Formula, Symmetry, Theory, Static ε_r
monoclinic ZnGaBiPbF10, "P21/c, #14", ML-HSE06, 17.1
tetragonal K2Ba2OTe2, "P-421c, #114", ML-r2SCAN, 11.3
cubic Sr4PdSe3, "Pm-3m, #221", ML-r²SCAN and r²SCAN+rVV10, 13.4
rhombohedral TbGaO3, "R3c, #161", "ML-r²SCAN+U, with HSE06's ε∞", 19.3
orthorhombic La2Te3, "C2221, #20", ML-r2SCAN, 21.1
Sr2PtHfO6, Fm-3m, ML-r2SCAN, 19.5
orthorhombic Sr3HfO5, "Pnma, #62", ML-r2SCAN, 15.2
rhombohedral Sr2AlSbO6, "R3, #146", ML-r2SCAN, 15.0